Neural-network predictions for known or invented materials (not first-principles results):

* ZrIr2/AlGaSb2(001): ML-r2SCAN interface energy 0.73 J/m²
* HfRu/CdTe(001): ML-r2SCAN interface energy 0.95 J/m²
* Mg3La/Ge(110): ML-r2SCAN interface energy -0.91 J/m²
* GdSi2/CdSe(10-10): ML-r2SCAN interface energy -0.97 J/m²
* LaGa2 on β-Ga2O3(-201): ML-r2SCAN interface energy -1.06 J/m²
* ZrGe2/ZnS(001): ML-r2SCAN interface energy -0.24 J/m²
* TaN/AlP(001): ML-r2SCAN interface energy -0.75 J/m²
* Sc2Pt/SiGe(001): ML-r2SCAN interface energy -0.08 J/m²
* ZrPd3/GaN(000-1): ML-r2SCAN interface energy 1.55 J/m²
* TiB2 on CdS(10-10): ML-r2SCAN interface energy 1.53 J/m²
* NbB on α-Ga2O3(0001): ML-r2SCAN interface energy -0.12 J/m²
* W5Si3/BP(001): ML-r2SCAN interface energy 1.72 J/m²